Surrogate-model predictions

According to estimated r2SCAN+rVV10, Mg(0001) deposited on ZnWO₄(010) (remark: this method failed a lab check: a work of adhesion's change between two substrates) has a work of separation (WoS) of 1.09 J m-2.
At the estimated r2SCAN+rVV10 level, Bi₂GeO₅(100) on a c-BN(110) substrate shows a work of interfacial separation of 1.81 J m-2.